Surrogate-model predictions

{"formula": "SiC", "sg": "P63mc, No. 186", "case": "Lu_i diffusion, 4H, q = +3", "xc": "ML-estimated DFT (r2SCAN)", "migration barrier [eV]": 2.35}
{"formula": "ZnSe", "sg": "F-43m", "case": "C migration by the vacancy mechanism, zinc-blende, on Se's site, paired with a vacancy of Se, charge +2", "xc": "ML-predicted DFT (r2SCAN)", "migration barrier [eV]": 1.8}
{"formula": "TiO2", "sg": "P42/mnm, No. 136", "case": "vacancy-mediated As diffusion on the O sublattice, rutile, q = -1", "xc": "ML-predicted DFT (r2SCAN)", "migration barrier [eV]": 2.74}
{"formula": "GaN", "sg": "P63mc, No. 186", "case": "As_i diffusion, wurtzite, q = +5", "xc": "ML-DFT (r2SCAN)", "migration barrier [eV]": 2.08}
{"formula": "Y3Al5O12", "sg": "Ia-3d, No. 230", "case": "vacancy-mediated N diffusion on the O sublattice, garnet, q = +3", "xc": "ML-DFT (r2SCAN)", "migration barrier [eV]": 1.34}
{"formula": "SnO", "sg": "P4/nmm", "case": "S migration by the vacancy mechanism, tetragonal, on O's site, paired with a vacancy of O, charge +2", "xc": "surrogate DFT (r2SCAN)", "migration barrier [eV]": 1.44}
{"formula": "YF3", "sg": "Pnma", "case": "N migration by the interstitial mechanism, orthorhombic, charge -1", "xc": "ML-estimated DFT (r2SCAN)", "migration barrier [eV]": 0.89}
{"formula": "InP", "sg": "F-43m, No. 216", "case": "Mn_i diffusion, zinc-blende, q = +1", "xc": "ML-estimated hybrid DFT (HSE06)", "migration barrier [eV]": 0.68}
{"formula": "ZrSiO4", "sg": "I41/amd", "case": "Cl migration by the vacancy mechanism, zircon-type, on O's site, paired with a vacancy of O, charge +3", "xc": "estimated DFT (r2SCAN)", "migration barrier [eV]": 2.26}
{"formula": "BeO", "sg": "P63mc, No. 186", "case": "Zr_i diffusion, wurtzite, q = +4", "xc": "estimated hybrid DFT (HSE06)", "migration barrier [eV]": 2.83}
{"formula": "GeO2", "sg": "P42/mnm, No. 136", "case": "N_i diffusion, rutile, q = -3", "xc": "ML-estimated DFT (r2SCAN)", "migration barrier [eV]": 1.73}
{"formula": "La2O3", "sg": "P-3m1, No. 164", "case": "S_i diffusion, hexagonal, q = 0", "xc": "ML-predicted DFT (r2SCAN)", "migration barrier [eV]": 0.86}
{"formula": "ZnTe", "sg": "F-43m, No. 216", "case": "Co_i diffusion, zinc-blende, q = +1", "xc": "ML-estimated hybrid DFT (HSE06)", "migration barrier [eV]": 0.49}
{"formula": "CdTe", "sg": "F-43m, No. 216", "case": "Mn_i diffusion, zinc-blende, q = +1", "xc": "estimated hybrid DFT (HSE06)", "migration barrier [eV]": 0.46}
{"formula": "BAs", "sg": "F-43m, No. 216", "case": "vacancy-mediated Li diffusion on the B sublattice, zinc-blende, q = +1", "xc": "surrogate DFT (r2SCAN)", "migration barrier [eV]": 2.96}